crystal  method  interfacial energy [J/m²]
boron phosphide (110) with a rhodium germanide overlayer  ML-r2SCAN  1.63